Compound, Space group, Theory, Electron polaron binding [meV]
MgCdPtO4, "Imma, orthorhombic", ML-r²SCAN, 61